Rh(111) on Sr-ended SrSnO3(010) (orthorhombic perovskite structure) / ML-r2SCAN+rVV10 with HSE06 band edges / electron barrier: 0.72 eV
La5As2O10Cl (P-4m2) / ML-r2SCAN / electronic permittivity by r2SCAN: 4.12
Ge₃S₂Te (Immm, orthorhombic) / ML-HSE06 / predicted band gap: 0.13 eV
film of MoP₂(111) (Cmc2₁) on ZrRu(100) (Pm-3m) / ML-r2SCAN+rVV10 (remark: this method failed a lab check) / work of separation: 4.14 J/m²